Q: What does ML-DFT-r2SCAN give for P7S10 in #155?
A: The size of hydrostatic d is 0.66 pC/N.

Task: estimate the ML-DFT-r2SCAN result for Co2MnMg in #123.
Answer: highest plasma frequency 3.45 eV

Task: estimate the ML-DFT-r2SCAN result for ordered Ca0.25Ba0.75O in #190.
Answer: reflectance below the gap 0.105

Q: What does ML-DFT-r2SCAN give for Sr2Zn3As2Se2 in #139?
A: The highest polar longitudinal frequency is 251 cm-1.

Q: What does ML-r²SCAN+rVV10 give for CaSnS3 in #14?
A: The estimated least direct gap with spin-orbit coupling is 2.14 eV.

Task: estimate the ML-DFT-HSE06 result for the Zr_La defect in La2MgZnTe5 in #36 (remark: further charges may be stable).
Answer: transition level below conduction band (+1/0) 0.42 eV

Q: What does ML-DFT-r2SCAN give for LaCaAlCu in #38?
A: The unscreened plasma energy of free electrons is 2.97 eV.

Task: estimate the ML-DFT-r2SCAN result for Ba4EuPt3O12 in #12.
Answer: spin polarisation at Fermi level 98 %

Task: estimate the ML-r²SCAN+rVV10 result for WHf3Te4S4 in P-6m2.
Answer: interband ε2 (2 eV) 7.6

Task: estimate the ML-DFT-r2SCAN result for Y2HfS5 in Pnma.
Answer: volume 20.4 Å³/atom

Task: estimate the ML-DFT-r2SCAN result for Li8Pr2TlBi3S12 in #15.
Answer: vibrational free energy (298 K) -15 meV/atom

Task: estimate the ML-DFT-r2SCAN result for Ti3CoSb in #2.
Answer: cohesive energy 4.62 eV/atom

Q: What does ML-r²SCAN+rVV10 give for a TlErS2(0001) [R-3m]/NaErS2(0001) [R-3m] junction?
A: The interface dipole is 1.63 eV.

Q: What does ML-r²SCAN+U shifted to the HSE06 gap give for Rb4Ni3F10 in #139?
A: The onset of direct absorption at 1 per μm is 6.41 eV.

Task: estimate the ML-r²SCAN+rVV10 result for C10H12P2O2 in #2.
Answer: elastic constant (C33) 21 GPa

Task: estimate the ML-r²SCAN+rVV10 result for Ti5In2Sb in I4/mmm.
Answer: colour CIELAB (L*) 76.6

Q: What does ML-r²SCAN+U shifted to the HSE06 gap give for La2HgMnO6 in C2/m?
A: The refractive index at long wavelengths is 2.33.

Q: What does ML-r²SCAN with HSE06 band edges give for the F_i defect in SrAgRhF6 in #149 (in the growth that favours it most) (remark: further charges may be stable)?
A: The formation energy with Fermi level at valence band top (charge +1) is 0.60 eV.

Task: estimate the ML-DFT-r2SCAN result for Cd4Fe3RhAs4 in #129.
Answer: cohesive energy 3.08 eV/atom

Task: estimate the ML-r²SCAN shifted to the HSE06 gap result for Hg2La2MgTi3O12 in #14.
Answer: onset of direct absorption at 1 per μm 3.84 eV

Q: What does ML-r²SCAN+U shifted to the HSE06 gap give for NiMoO3 in #2?
A: The refractive index at long wavelengths is 2.59.

Q: What does ML-DFT-r2SCAN give for MnNb4Al4Ru4Rh3 in #6?
A: The universal anisotropy index is 0.086.

Q: What does ML-DFT-r2SCAN give for Pb3Mg3(TeO6)(PO4)2 in #150?
A: The strongest infrared line is 975 cm-1.

Task: estimate the ML-DFT-r2SCAN result for Pt2ThS4 in #88.
Answer: elastic constant (C44) 32.3 GPa